Estimated by a model fitted to DFT

formula & method & work of separation (WoS) [J m⁻²] \\
\hline
film of orthorhombic AlGaN2(110) [wurtzite (10-10)] on tetragonal K2PtCl4(111) & ML-estimated r²SCAN+rVV10 & 0.57 \\
BaHCl(001) (P4/nmm) on HfO$_2$(111) (Fm$\bar{3}$m) & ML-estimated r²SCAN+rVV10 & 0.35 \\